Approximate values from a learned model for possibly hypothetical materials (not simulated directly).

ML-DFT (r2SCAN) run on Cu1 Ru4 Sc5 (P4/mmm, no. 123) finished: estimated bandgap energy = 0.00 eV
ML-DFT (r2SCAN) run on InRhO3 perovskite, (001) surface plane, from the bulk band edges finished: VBM depth below vacuum = 4.98 eV
ML-DFT (r2SCAN) run on O3 Rb1 Re1 Se1 (P2_1/c, no. 14) finished: hole effective mass mp* = 5.9 mₑ
ML-hybrid DFT (HSE06) run on Ce3 Mn4 Pt3 (I-43d, no. 220) finished: estimated bandgap energy = 0.00 eV
ML-DFT (r2SCAN) run on BaMgCdP2 (P21/m), (11-1) surface finished: VBM depth below vacuum = 3.79 eV
ML-r²SCANh run on Bi1 Cs1 O2 (R-3m, no. 166) finished: electronic dielectric constant = 4.39
ML-DFT (r2SCAN) run on Au2 Ca1 Sn1 (Fm-3m, no. 225) finished: modulus of rigidity = 14.3 GPa
ML-r²SCAN+rVV10 with HSE06 band edges run on monoclinic Pt3Si(10-1)/orthorhombic MgB7(011) stack (remark: this method failed a lab check) finished: electron injection barrier = 1.32 eV
ML-r²SCAN+rVV10 run on bilayer Al2Ge4O11 (remark: this method failed a lab check) finished: work of adhesion = 0.335 J m-2
ML-hybrid DFT (HSE06) run on Mn3CrS6 (R-3) finished: estimated bandgap energy = 0.00 eV
ML-DFT (r2SCAN) run on crystalline NbTaN2 on a HfO2 substrate, interfacial oxygen 7 nm⁻² (remark: a learned potential made the glass) finished: unrelaxed work of adhesion = 4.37 J m-2
ML-hybrid DFT (HSE06) run on Hf1 O10 Sn4 (P4_2/mnm, no. 136) finished: estimated bandgap energy = 3.50 eV
ML-r²SCAN+rVV10 run on glassy B0.64La0.27Si0.09O1.54 (remark: a learned potential made the glass) finished: volumetric mass density = 3.72 g/cc
ML-DFT (r2SCAN) run on GdIrGe2 (Immm), (112) surface finished: work function φ = 4.08 eV
ML-DFT (r2SCAN) run on Fe3 Ga3 La2 Sc2 Si4 (Pc, no. 7) finished: plasma frequency ωp = 1.61 eV
ML-DFT (r2SCAN) run on Cs2 Na2 O4 Pt1 (P-1, no. 2), absolute temperature 300 K finished: κL (isotopically pure) = 1.25 W/m-K
ML-DFT (r2SCAN) run on crystalline TaZrN2 on a HfO2 substrate (remark: a learned potential made the glass) finished: unrelaxed work of adhesion = 1.23 J m-2
ML-r²SCAN+rVV10 with HSE06 band edges run on single-layer ZrS2 supported on VN(100) (remark: this method failed a lab check) finished: electron injection barrier = 0.31 eV
ML-r²SCAN with HSE06's shift run on glassy aluminum oxynitride (AlO0.422N0.719) (remark: a learned potential made the glass; this method failed a lab check) finished: estimated optical band gap Eg from the Tauc plot = 3.99 eV
ML-r²SCAN+rVV10 run on thallium(I) telluride (Fm-3m, no. 225), absolute temperature 300 K finished: κL (isotopically pure) = 0.81 W/m-K
ML-r²SCAN+rVV10 run on Fm-3m Cu(110) on R-3m CaCN2(01-12) (remark: this method failed a lab check) finished: interfacial work of separation = 0.87 J m-2
ML-DFT (r2SCAN) run on CsBaCl3 (Cmcm) finished: bulk modulus B0 = 18.7 GPa
ML-DFT (r2SCAN) run on sodium aluminum tungstate (P2/c, no. 13), (100) surface plane finished: VBM depth below vacuum = 6.10 eV
ML-r²SCAN+U run on Cu2NiTi3O8 (P4332) (remark: without LO-TO splitting) finished: ω_max(Γ) = 714 cm-1